Machine-learning estimates, not calculations

According to estimated HSE06, a nearest-neighbor pair of Re substituting for Hf and substitutional Be on the Hf sublattice in baddeleyite-type HfO2 has a binding energy (positive if they attract) (Be_Hf(-2) + Re_Hf(+3) → Be_Hf–Re_Hf(+1)) of 1.96 eV. According to surrogate HSE06, interstitial N next to interstitial Ni in silicon has a E_B (neutral) of 0.76 eV. At the ML-HSE06 level, Ta at a site normally held by Ga adjacent to an extra Cl atom between lattice sites in β-Ga2O3 shows a binding energy at E_F = the conduction band's bottom of 0.76 eV. According to ML-HSE06, Cd on the Si sublattice paired with an extra Li atom between lattice sites at nearest-neighbour distance in α-quartz SiO2 has a binding energy (positive if they attract) (Cd_Si(0) + Li_i(+1) → Cd_Si–Li_i(+1)) of 0.75 eV. At the ML-estimated HSE06 level, K on Al's site next to interstitial H in wurtzite AlN shows a complex binding energy for total charge +2 of 1 eV. According to ML-estimated HSE06, a Pd_C substitution next to a Sn_C substitution in diamond has a binding energy (positive if they attract) (Fermi level at mid-gap) of 0.82 eV. At the ML-predicted HSE06 level, a nearest-neighbor pair of lanthanum in place of one zinc atom and barium substituting for zinc in wurtzite ZnO shows a complex binding energy with E_F at the valence band's top of 0.05 eV. According to ML-predicted HSE06, Li on Ga's site next to Y on Ga's site in wurtzite GaN has a binding energy of the pair in charge state -2 of 0.16 eV.